| crystal | symmetry | system | method | remark | result |
|---|---|---|---|---|---|
| Fm-3m SrTe(100) on P31c Si3N4(10-10) | - | - | ML-r2SCAN+rVV10 | this method failed a lab check | work of separation 1.22 J/m² |
| CsBe(SCN)3 | P21/c | neutral Cs vacancy, Cs-rich | ML-r2SCAN | - | formation energy 4.87 eV |
| GeW2O6 | P21/c | (10-1) surface | ML-r2SCAN | - | surface energy 1.32 J/m² |
| Y2Zn2Ga | C2/m | - | ML-r2SCAN | - | formation energy -0.54 eV per atom |